Output of a DFT surrogate for possibly hypothetical materials:

We ran ML-HSE06 hybrid DFT on ordered Sn0.5Si0.5As [P3m1] and found that its normal-incidence reflectance below the band gap is 0.302.

We ran ML-HSE06 hybrid DFT on Lu2ZrSiSn3O13 [P-1] and found that its normal-incidence reflectance below the band gap is 0.101.

We ran ML-HSE06 hybrid DFT on Al4Ba3O9 [R32] and found that its normal-incidence reflectance below the band gap is 0.069.

When Tl2Mo2TeO9 [C2/c] is calculated with ML-r2SCAN+rVV10 and HSE06, the normal-incidence reflectance below the band gap is 0.118.

We ran ML-HSE06 hybrid DFT on CuYCaTe2S [Cmcm] and found that its normal-incidence reflectance below the band gap is 0.225.

When CoLa2RaS5 [P1] is calculated with ML-HSE06 hybrid DFT, the normal-incidence reflectance below the band gap is 0.174.

When Sr2CaB2O6 [C2/m] is calculated with ML-r2SCAN meta-GGA, the normal-incidence reflectance below the band gap is 0.072.

When NbNaKOF5 [P4/nmm] is calculated with ML-HSE06 hybrid DFT, the normal-incidence reflectance below the band gap is 0.0320.

When Cs2PaF7 [C2/c] is calculated with ML-HSE06 hybrid DFT, the normal-incidence reflectance below the band gap is 0.0455.

We ran ML-r2SCAN meta-GGA on Sr(OH)Br [Pnma] and found that its normal-incidence reflectance below the band gap is 0.068.

When NiAl2BaO5 [Immm] is calculated with ML-r2SCAN+U and HSE06, the normal-incidence reflectance below the band gap is 0.090.

We ran ML-HSE06 hybrid DFT on MnSrF6 [R-3] and found that its normal-incidence reflectance below the band gap is 0.0404.

We ran ML-HSE06 hybrid DFT on CrAg3O4Br [P4/nmm] and found that its normal-incidence reflectance below the band gap is 0.138.

When GaSiSe3 [C2/m] is calculated with ML-HSE06 hybrid DFT, the normal-incidence reflectance below the band gap is 0.196.

When Bi3InO6 [R-3] is calculated with ML-HSE06 hybrid DFT, the normal-incidence reflectance below the band gap is 0.148.

We ran ML-HSE06 hybrid DFT on magnesium selenate [P21/c] and found that its normal-incidence reflectance below the band gap is 0.0599.

We ran ML-r2SCAN and PBEsol+U on Gd3YO6 [Ia-3] and found that its normal-incidence reflectance below the band gap is 0.117.

When BaSr3Si2 [Pmc21] is calculated with ML-r2SCAN meta-GGA, the normal-incidence reflectance below the band gap is 0.327.

When ordered In0.25Ga0.75P [P-43m] is calculated with ML-r2SCAN and r2SCAN+rVV10, the normal-incidence reflectance below the band gap is 0.258.

We ran ML-HSE06 hybrid DFT on TaNdLiKO5 [P4/nmm] and found that its normal-incidence reflectance below the band gap is 0.084.

We ran ML-HSE06 hybrid DFT on TiLaSrSb3O12 [R3] and found that its normal-incidence reflectance below the band gap is 0.109.

When Ga2LiKRb4F12 [R-3m] is calculated with ML-r2SCAN meta-GGA, the normal-incidence reflectance below the band gap is 0.0319.

We ran ML-r2SCAN meta-GGA on Ca2GaGeN [Cm] and found that its normal-incidence reflectance below the band gap is 0.299.

We ran ML-PBEsol+U on La2Ho6HfW6O26 [Fd-3m] and found that its normal-incidence reflectance below the band gap is 0.164.